Machine-learning estimates, not calculations

formula & method & remark & work of separation W$_{sep}$ [J m-2] \\
\hline
Pm-3m ScF3(110) on P-3m1 CaMg2Bi2(0001) & ML-predicted r2SCAN+rVV10 & - & 0.61 \\
triiron silicide (110)/PdGa(110) & ML-predicted r2SCAN+rVV10 & - & 2.94 \\
P2/c InNbO4(010) on R-3m Ge4As2Te7(0001) & ML-predicted r2SCAN+rVV10 & - & 0.43 \\
Ta$_2$Ni(110)/Ti$_3$Ge(110) & ML-predicted r2SCAN+rVV10 & - & 4.26 \\
P42/mnm RuO2(100) on Fm-3m CaTe(100) & ML-predicted r2SCAN+rVV10 & this method failed a lab check: work of separation & 1.25 \\
Cmcm BaZnOS(010) on P-4m2 InGaAs2(100) [zincblende (110)] & ML-predicted r2SCAN+rVV10 & - & 0.38 \\
Mg$_2$NF(001)/YCuO$_2$(11$\bar{2}$0) & ML-predicted r2SCAN+rVV10 & - & 1.4 \\
sodium lutetium sulfide (0001)/titanium trisulfide (001) & ML-predicted r2SCAN+rVV10 & - & 0.36 \\
diiridium phosphide (100)/zinc indium selenide (001) & ML-predicted r2SCAN+rVV10 & this method failed a lab check: work of separation & 2.33 \\
P-3m1 MgAl2C2(0001) on P3121 Te(10-10) & ML-predicted r2SCAN+rVV10 & - & 0.67 \\
Fm-3m Pd(111) on R-3m SmSI(0001) & ML-predicted r2SCAN+rVV10 & this method failed a lab check: work of separation & 0.6 \\
Cu$_3$Al(001)/SrCaSn(001) & ML-predicted r2SCAN+rVV10 & this method failed a lab check: work of separation & 1.72 \\